Estimated by a model fitted to DFT

{"compound": "monoclinic hafnium(IV) oxide", "space_group": "P2₁/c, #14", "system": "Be_Hf–Mo_Hf", "method": "estimated HSE06", "remark": "shallow levels aren't counted", "transition level ε(2+/0) measured from the VBM [eV]": 0.95}